Estimated by a model fitted to DFT

Task: estimate the estimated r2SCAN+rVV10 result for a Mg (0001)/rhombohedral BaTiO₃ (112̄0) junction (remark: this method failed a lab check: work of separation).
Answer: work of separation 1.06 J/m2

Q: What does estimated r2SCAN+rVV10 give for a TiN (100)/Pr₂O₂Se (0001) junction (remark: this method failed a lab check: work of separation)?
A: The work of separation is 1.03 J/m2.

Task: estimate the estimated r2SCAN+rVV10 result for a LaSF (101)/BaZrN₂ (001) junction.
Answer: work of separation 0.75 J/m2

Task: estimate the estimated r2SCAN+rVV10 result for a Rh (111)/LiI (100) junction (remark: this method failed a lab check: work of separation).
Answer: work of separation 0.8 J/m2

Q: What does estimated r2SCAN+rVV10 give for a NbAs (001)/Ca₃SnO (100) junction (remark: this method failed a lab check: work of separation)?
A: The work of separation is 1.69 J/m2.

Task: estimate the estimated r2SCAN+rVV10 result for a ThOSe (001)/K₂MgH₄ (001) junction.
Answer: work of separation 0.31 J/m2

Task: estimate the estimated r2SCAN+rVV10 result for P63/mmc Zr(10-11) on Pnma SrIn2O4(100) (remark: this method failed a lab check: work of separation).
Answer: work of separation 4.55 J/m2

Task: estimate the estimated r2SCAN+rVV10 result for a MoB₂ (101̄1)/Cs₂O (0001) junction (remark: this method failed a lab check: work of separation).
Answer: work of separation 0.66 J/m2

Task: estimate the estimated r2SCAN+rVV10 result for a NdTe (100)/TiH₂ (112) junction.
Answer: work of separation 1.37 J/m2

Q: What does estimated r2SCAN+rVV10 give for a KH (110)/Bi₂O₂Te (112) junction?
A: The work of separation is 0.78 J/m2.

Task: estimate the estimated r2SCAN+rVV10 result for a RuAl₂ (101)/Ar (100) junction.
Answer: work of separation 0.17 J/m2

Task: estimate the estimated r2SCAN+rVV10 result for a Cu₂O (110)/MgTe₂ (110) junction.
Answer: work of separation 1.47 J/m2

Q: What does estimated r2SCAN+rVV10 give for P42/mnm NiF2(100) on R-3m CsICl2(10-11)?
A: The work of separation is 0.25 J/m2.

Task: estimate the estimated r2SCAN+rVV10 result for a V₃Sn (100)/Ti₂GaN (0001) junction.
Answer: work of separation 4.06 J/m2

Q: What does estimated r2SCAN+rVV10 give for a Ba₄As₂O (001)/TcP₃ (100) junction?
A: The work of separation is 0.93 J/m2.

Task: estimate the estimated r2SCAN+rVV10 result for a HfTe₃ (001)/PbBrF (001) junction (remark: this method failed a lab check: work of separation).
Answer: work of separation 0.21 J/m2